According to ML-DFT (r2SCAN), Mg2Sc3Nb2 (Pnma, orthorhombic) has a λ at the reflectance dip of 489 nm. According to ML-DFT (r2SCAN), CrMnRhSn (F-43m, cubic) has a λ at the reflectance dip of 487 nm. At the ML-DFT (r2SCAN) level, Pr3Pt3Si4 (I-43d) shows a λ at the reflectance dip of 472 nm. According to ML-DFT (r2SCAN), Zr2V8Rh43W7 (Cmm2, orthorhombic) has a λ at the reflectance dip of 566 nm. At the ML-DFT (r2SCAN) level, Y3Pd3Zn2 (Cmcm, orthorhombic) shows a λ at the reflectance dip of 417 nm. According to ML-DFT (r2SCAN), CeIrZn2 (Cmcm, orthorhombic) has a λ at the reflectance dip of 507 nm. At the ML-DFT (r2SCAN) level, LaHf3As6 (C2/m) shows a λ at the reflectance dip of 492 nm. At the ML-DFT (r2SCAN) level, Ni3Pd2O5 (Immm, orthorhombic) shows a λ at the reflectance dip of 487 nm. According to ML-DFT (r2SCAN), NbTi2V (P4/mmm, tetragonal) has a λ at the reflectance dip of 515 nm. According to ML-DFT (r2SCAN), Ti2NbAuC (P4/mmm, tetragonal) has a λ at the reflectance dip of 555 nm. At the ML-DFT (r2SCAN) level, InNi4AgPd7Au3 (P4/mmm) shows a λ at the reflectance dip of 489 nm. According to ML-DFT (r2SCAN), Ba4Y6Nb3CoPt2 (Pmmn) has a λ at the reflectance dip of 482 nm. At the ML-DFT (r2SCAN) level, CaAu4Al8 (I4/mmm, tetragonal) shows a λ at the reflectance dip of 643 nm. According to ML-DFT (r2SCAN), Mg3SnH (Pm-3m, cubic) has a λ at the reflectance dip of 552 nm. At the ML-DFT (r2SCAN) level, V5Ni6Mo35Pd5Au9 (Imm2, orthorhombic) shows a λ at the reflectance dip of 487 nm. According to ML-DFT (r2SCAN), CaLaGa2Zn2 (P-3m1, trigonal) has a λ at the reflectance dip of 458 nm.